- TiC–Si (110) interface, with In segregation: ML-r2SCAN interfacial energy γ 0.84 J/m2
- La2Sn5–c-BN (001) interface: ML-r2SCAN interfacial energy γ 3.44 J/m2
- CuZn–ZnO (0001) interface: ML-r2SCAN interfacial energy γ 1.06 J/m2
- TiRh3–Ge (001) interface: ML-r2SCAN interfacial energy γ 0.19 J/m2
- Er–InAlAs2 (001) interface: ML-r2SCAN interfacial energy γ -2.90 J/m2
- LaH2–c-BN (110) interface: ML-r2SCAN interfacial energy γ 2.67 J/m2
- TiS–c-BN (110) interface: ML-r2SCAN interfacial energy γ 3.09 J/m2
- YPt3–BeTe (001) interface: ML-r2SCAN interfacial energy γ 0.23 J/m2